Learned estimates of DFT results:

crystal  space group  method  vacuum work function [eV]
GdFeSb3(230) surface  No. 57  ML-r²SCAN  4.3